Estimates, from a fitted model

Columns: ML-estimated cell parameter a [Å]; ML-estimated Debye temperature [K]
HfAs2 (P6/mmm): 4.341 341
Pr3SeC (Pm-3m): 4.821 247
Mg3Cl0.1Na0.9N (P63/mmc): 5.374 448
KRb2TlF6 (potassium rubidium thallium fluoride) (Fm-3m): 8.72 216
Ni0.99Ge0.01Sb0.98As0.02S (P213): 6.211 314
NiFe4CoO8 (Fd-3m): 8.46 532
Rb3Bi1.88Sb0.12Br9 (P-3m1): 8.12 128
C6H4Br5Re2S4 (R-3): 12.20 152